Machine-learning estimates for possibly hypothetical materials (not first-principles results)

Calculations on RaGe₄V₂₀S₄₀ (I4̄) with ML-r2SCAN yield an electron effective mass of 3.7 m_e.
Calculations on Rb₂GaF₅ (P4/mmm) with ML-r2SCAN yield an electron effective mass of 0.61 m_e.